Properties predicted by machine learning for real and hypothetical materials

Task: estimate the ML-r2SCAN result for the (001) surface plane of ReN₃ [#59].
Answer: work function φ 6.13 eV

Q: What does ML-HSE06 give for Mg₂Ti₂GeMoAs₂O₁₄ [#2]?
A: The estimated VBM–CBM gap is 3.05 eV.

Task: estimate the ML-r2SCAN result for WY on amorphous Al2O3 (remark: a learned potential made the glass; this method failed a lab check).
Answer: effective work function 3.37 eV

Task: estimate the ML-r2SCAN+rVV10 with HSE06 band edges result for the F-43m BAs(110)/Pbam PbZrO₃(011) heterointerface.
Answer: Ev(film) - Ev(substrate) 2.01 eV

Task: estimate the ML-r2SCAN result for Y₅Cu₄In [#123].
Answer: plasma frequency ωp 4.17 eV

Task: estimate the ML-HSE06 result for MgCuPdO₄ [#74].
Answer: estimated VBM–CBM gap 2.12 eV

Q: What does ML-r2SCAN+rVV10 give for BaYCuTe₃ [#11]?
A: The isotope-pure κph at room temperature, averaged over directions (BTE, r2SCAN) is 1.59 W m⁻¹ K⁻¹.

Q: What does ML-r2SCAN give for SrHf3N4 [Cmmm]?
A: The bulk modulus K is 217 GPa.

Q: What does ML-HSE06 + spin-orbit coupling give for an In/ZnSe₁₋ₓTeₓ (x = 0.1875) heterostructure on a (110) GaAs substrate (remark: this method failed a lab check)?
A: The Ev(first layer) - Ev(second layer) is 0.96 eV.

Task: estimate the ML-r2SCAN result for the (010) surface plane of WNb₁₇N₉ [#8].
Answer: specific surface energy 2.89 J/m2

Task: estimate the ML-r2SCAN with HSE06's shift result for amorphous tantalum aluminum oxide (Al/(Ta+Al) = 0.4) (remark: a learned potential made the glass; this method failed a lab check).
Answer: estimated Tauc optical gap 4.85 eV

Task: estimate the ML-r2SCAN+rVV10 result for amorphous aluminum hafnium strontium yttrium oxide (Hf/(Al+Hf+Sr+Y) = 0.29, Sr/(Al+Hf+Sr+Y) = 0.2, Y/(Al+Hf+Sr+Y) = 0.13) (remark: a learned potential made the glass).
Answer: energy of formation ΔEf -3.50 eV/atom